Surrogate-model predictions for possibly hypothetical materials (not calculations).

ML-r2SCAN and HSE06 run on K₃CeSb₂ (P3̄m1) finished: static k value = 14.6
ML-r²SCAN run on KNaGeO3 (Amm2) finished: static k value = 7.2
ML-HSEsol run on Ga₂I₃ (P2₁/c) finished: static k value = 12.1
ML-r²SCAN run on YNaHfS₄ (Imma) finished: static k value = 16.9
ML-HSE06 run on Pb₂AlNbO₆ (Pcca) finished: static k value = 78
ML-r2SCANh run on PbHg2F6 (Cmce) finished: static k value = 17.8
ML-r2SCAN+U+rVV10 and HSE06 run on Zn₂Mn₂Nb₂O₉ (P3̄c1) finished: static k value = 24.6
ML-r2SCAN+rVV10 run on SrCu2Sn2Te4 (Cm) finished: static k value = 88
ML-r2SCAN+U+rVV10 and HSE06 run on Rb3Mo2Cl9 (P63/mmc) finished: static k value = 5.95
ML-r²SCAN run on Bi3O4Cl (P21/m) finished: static k value = 29.6
ML-r²SCAN run on Sr₂MgP₂ (Cmc2₁) finished: static k value = 13.8
ML-r2SCAN+U, with HSE06's ε∞ run on Sr₇Cu₁₈MoPtO₂₈ (P1) finished: static k value = 12.7
ML-r2SCAN+U+rVV10 and HSE06 run on K₉Mn₄Tl₄Ag₃Br₂₄ (R3̄c) finished: static k value = 9.3
ML-r2SCAN and r2SCAN+rVV10 run on BaSc₂Te₄ (Pnma) finished: static k value = 18.1
ML-r²SCAN run on YInTa2O8 (P-1) finished: static k value = 22.1
ML-r2SCAN+U and HSE06 run on YSc₂Ge₃As₃O₁₈ (P4₂nm) finished: static k value = 15.1